ML estimates.

With ML-DD-RSH-CAM, we obtain for hydrogen at the tellurium position in barium tritelluride (P-42_1m, #113) (remark: further charges may be stable) a transition level above valence band (+1/0) of 0.6 eV.
With ML-r²SCAN+rVV10 with HSE06 band edges, we obtain for monolayer MoS2 contacted by graphite (remark: this method failed a lab check) an electron barrier of 0.4 eV.
With ML-HSE06, we obtain for KNaHfO3 (C2/c, #15) (remark: without LO-TO splitting) a highest zone-center phonon of 740 cm⁻¹.
With ML-r²SCAN+rVV10, we obtain for amorphous Sn58Zn22In20 oxide (remark: a learned potential made the glass) a Young's modulus of 119 GPa.